Pt7Rh7Si4Y6 (P4/mmm) | ML-DFT (r2SCAN) | bare plasma frequency ωpl 2.89 eV
Ga2La4Si5 (C2/m) | ML-DFT (r2SCAN) | estimated energy gap 0.00 eV
a-(MgO)0.512(Al2O3)0.163(SiO2)0.326 | an ML model of a learned potential | specific mass 2.73 g/cm3
Au2Eu3O12Sc3 (Pbca) | ML-DFT (r2SCAN) | high-frequency dielectric constant ε∞ (r2SCAN) 5.57
Sb2S3 (100) (Pnma) on BP (111)A (F-43m), fit 3 | ML-r2SCAN+rVV10 (remark: this method failed a lab check) | W_sep 1.34 J/m2
TaSi2 (0001) (P6422) on MoP (10-10) (P-6m2) | ML-r2SCAN+rVV10 (remark: this method failed a lab check) | W_sep 3.17 J/m2
La2GeO4S (Pbcm) | ML-DFT (r2SCAN) | electronic dielectric constant 4.80
Hf (0001) (P63/mmc) on Ir4Si5 (001) (P21/m) | ML-r2SCAN+rVV10 (remark: this method failed a lab check) | W_sep 4.37 J/m2
As2K2Si (I-42d) | ML-r2SCAN+rVV10 | enthalpy of formation -0.54 eV per atom
Ca2Cr3S3Te5Y3 (C2/c) | ML-DFT (r2SCAN) | high-frequency dielectric constant ε∞ (r2SCAN) 9.2
Ca2GaMg3Sn2 (Cm) | ML-DFT (r2SCAN) | bare plasma frequency ωpl 2.89 eV
Cu3Hf3Rh (P63/mmc), (0001) face | ML-DFT (r2SCAN) | work function φ 3.81 eV